Estimated by a model fitted to DFT

estimated HSE gives a defect pair of an Al substitutional on Hf and a Sn substitutional on Hf (Al<sub>Hf</sub>–Sn<sub>Hf</sub>) in ferroelectric orthorhombic HfO<sub>2</sub> a binding energy E<sub>b</sub> ((Al<sub>Hf</sub>–Sn<sub>Hf</sub>)<sup>2+</sup> formed from Al<sub>Hf</sub><sup>+</sup> + Sn<sub>Hf</sub><sup>+</sup>, positive if bound) of 0.33 eV.
ML-HSE predicts that Be on Al's site next to Fe on Al's site in α-Al2O3 in R-3c (remark: shallow levels aren't counted) has a transition level ε(3+/2+) measured from the VBM of 0.04 eV.
ML-HSE predicts that a defect pair of a substitutional Pd impurity and a substitutional Se impurity (Pd<sub>Si</sub>–Se<sub>Si</sub>) in Si has a binding energy E<sub>b</sub> (E<sub>F</sub> at the CBM, positive if bound) of 1.24 eV.
ML-predicted HSE predicts that a defect pair of a C-on-Si antisite and a Sn substitutional on C (C<sub>Si</sub>–Sn<sub>C</sub>) in 4H-SiC (remark: shallow levels aren't counted) has a transition level ε(2+/+) measured from the VBM of 0.38 eV.
ML-predicted r²SCAN gives diffusion of interstitial Bi in ZrO<sub>2</sub> in P4<sub>2</sub>/nmc (tetragonal, q=+1) a migration barrier of 1.37 eV.